cubic ZnS(110)/tetragonal SnO₂(110) stack by ML-r2SCAN+rVV10 with HSE06 band edges -> ΔEv (ZnS relative to SnO₂) 1.88 eV
rhombohedral NaLuS₂(0001)/cubic YPtSb(110) stack by ML-r2SCAN+rVV10 with HSE06 band edges -> ΔEv (NaLuS₂ relative to YPtSb) -2.33 eV